Estimates, from a fitted model

Columns: ML-estimated C_13 [GPa]; ML-estimated thermal conductivity k [W/(cm K)]; ML-estimated Debye temperature [K]
AgHoTe2 | 39.7, 0.009, 180
Ru5Si3 | 178, 0.09, 430
CuInO4Yb | 95, 0.049, 380
Mn0.8Co0.2Si2 | 82, 0.10, 690
In11La2Pd2 | 52, 0.37, 210
Be2Mo | 99, 0.47, 740
Mg0.93Al0.07O2H2 (P-3m1) | 10.3, 0.11, 590